Estimates, from a fitted model

Table. ML-estimated band gap [electronvolts].
Sr1.9Ca0.1V2Se3O15 2.88
In2HfS5 1.59
CuGa0.4In0.6Te2 1.12
Cu0.6Zn0.4F2 4.23
Tl0.99K0.01S (I4/mcm, tetragonal) 1.12
Sr3GeSb2Se7.95S0.05 1.09
KCa0.99Tm0.01Cl3 7.59
Ba9Hf3SnGeTe19 (C2/c, monoclinic) 0.65
Na2LaO3 4.38
Sn0.35Te0.1Tl0.65Se0.9 1.08
Eu2ZnGe2S5.9Mo0.1O 2.27
CuBiS0.95Se0.05O 1.07
CsSn0.19Ge0.81Br3 2.34
Be2Sn 0.63
K0.95Rb0.05F 10.35
TmCa2VN4 2.21